Properties predicted by machine learning for known or invented materials (not calculations)

crystal, space group, system, theory, mode-heat-capacity-weighted average anharmonic linewidth as a percentage of frequency
SrNiSnO4, Imma, temperature: 300 K, ML-r²SCAN+U, 2.19